Estimates from a network trained on simulations for materials that may not exist

Within ML-r²SCAN+rVV10 with HSE06 band edges, interstitial H in Bi2OS2 (space group P4/nmm) (in the growth that favours it most) (remark: further charges may be stable) is found to have a formation energy for E_F in the middle of the band gap of 0.5 eV.
The neutral Cl vacancy (V_{Cl}) in LiZr₆BCl₁₂ (space group R3̄, No. 148) (Cl-rich regime) was studied in ML-r²SCAN+rVV10, where its defect formation energy equals 4.5 eV.
Within ML-HSE06, Lu12OsTa3O28 (space group C2) is found to have a predicted bandgap energy of 2.7 eV.
non-crystalline Se₀.₇₃In₀.₂₇ was studied in ML-r²SCAN+rVV10 (remark: a learned potential made the glass), where its formation energy equals -0.3 eV/atom.